Machine-learning estimates, not calculations

{"compound": "Hf(0001) on Ti-ended Ti3AlC2(0001) (312 MAX structure)", "method": "surrogate r2SCAN+rVV10", "remark": "this method has passed no lab check, and failed one on pairs that react", "separation work [J/m²]": 4.1}
{"compound": "P-62m Pd2Si(0001) on Pnma SrIn2O4(100)", "method": "surrogate r2SCAN+rVV10", "remark": "this method failed a lab check: work of separation", "ideal work of separation (W_sep) [J/m²]": 2.4}
{"compound": "cubic GaAs(110) deposited on tetragonal CdSnP2(110)", "method": "surrogate r2SCAN+rVV10", "ideal work of separation (W_sep) [J/m²]": 1.7}
{"compound": "hexagonal Pt2B(0001) deposited on cubic Nb3Te(111)", "method": "surrogate r2SCAN+rVV10", "ideal work of separation (W_sep) [J/m²]": 3.9}
{"compound": "trigonal SrZn2P2(0001) deposited on cubic K2SnCl6(111)", "method": "surrogate r2SCAN+rVV10", "ideal work of separation (W_sep) [J/m²]": 0.4}
{"compound": "cubic LuS(100) deposited on trigonal AgScSe2(10-12)", "method": "surrogate r2SCAN+rVV10", "remark": "this method failed a lab check: work of separation", "ideal work of separation (W_sep) [J/m²]": 1.2}
{"compound": "hexagonal MoP(10-11) deposited on trigonal MgBr2(0001)", "method": "surrogate r2SCAN+rVV10", "remark": "this method failed a lab check: work of separation", "ideal work of separation (W_sep) [J/m²]": 0.4}
{"compound": "tetragonal TiAl(101) deposited on tetragonal Ca3BN3(110)", "method": "surrogate r2SCAN+rVV10", "remark": "this method failed a lab check: work of separation", "ideal work of separation (W_sep) [J/m²]": 1.8}